Source of all values: a machine-learned model estimating the named method's output, not calculations or measurements. Some random noise has been added.

Estimated work of adhesion (energy per area to part the interface into relaxed surfaces, leaving the impurity where the energy is lower) for the CuPd(110)/YVO4(100) (zircon type) junction incorporating 10.1 atoms/nm² of F (remark: not checked against measurements) (estimated r²SCAN): about 0.44 J m⁻².
The estimated r²SCAN+rVV10 data give the relaxed work of adhesion for the Pt3Sn(111)/O-ended PdCoO2(0001) (delafossite type) interface with 0.58 ML of F (remark: this method has passed no lab check, and failed one on pairs that react) as 0.78 J m⁻².
Here the work of separation (relaxed, with the impurity staying on whichever surface gives the lower energy) for the Sr(111)/W-ended WC(0001) (tungsten carbide type) stack with B at an areal density of 7.7 nm^-2 between the layers (remark: this method has passed no lab check, and failed one on pairs that react) is given by estimated r²SCAN+rVV10 as 2.59 J m⁻².
Within estimated r²SCAN, the work of separation (relaxed, with the impurity staying on whichever surface gives the lower energy) for an interface holding B at a dose of 1.3e15 cm^-2 between Pt(001) and TiSi2(001) (C54 structure) (remark: not checked against measurements) comes to about 2.30 J m⁻².
The estimated r²SCAN functional places the interfacial work of separation (both surfaces relaxed, impurity retained by the one that binds it more strongly) for Ni(001) in contact with MgO(001) (rock salt type) across an interface containing B at 13.9 atoms per nm² (remark: not checked against measurements) at 1.20 J m⁻².
Applied to the Pt(111)/CaF2(111) (fluorite type) boundary decorated with a sheet density of 9.0e14 S atoms per cm² (remark: this method failed a lab check: a work of adhesion's change between two substrates), estimated r²SCAN+rVV10 gives the relaxed separation energy per unit area as 0.4 J m⁻².
As for the Mg(0001)/YSi(010) (CrB type) interface after the addition of 9.2 Ti atoms per square nanometre (remark: this method has passed no lab check, and failed one on pairs that react), the work of separation (relaxed separated slabs minus the joined interface, per unit area, with the impurity on its preferred side) with estimated r²SCAN+rVV10 comes out at 2.5 J m⁻².
The estimated r²SCAN+rVV10 relaxed separation energy per unit area for an interface holding an amount of S equivalent to 0.20 ML between TiN(001) and AlF3(01-12) (rhombohedral trifluoride type) (remark: this method failed a lab check: a work of adhesion's change between two substrates) is about 0.65 J m⁻².
